Properties predicted by machine learning for real and hypothetical materials:

formula  method  remark  predicted E_Tauc [eV]
amorphous Al38B32Sb30 oxide  ML-r²SCAN with HSE06's shift  a learned potential made the glass; this method failed a lab check  4.15
melt-quenched amorphous As–Te–Se (14 at.% As, 51 at.% Te and 35 at.% Se)  ML-r²SCAN with HSE06's shift  a learned potential made the glass; this method failed a lab check  0.75
melt-quenched amorphous LaSrGeOx (La:Sr:Ge = 93:5:2)  ML-r²SCAN with HSE06's shift  a learned potential made the glass; this method failed a lab check  4.81
amorphous Ge9Sb5Se70S16  ML-r²SCAN with HSE06's shift  a learned potential made the glass; this method failed a lab check  1.59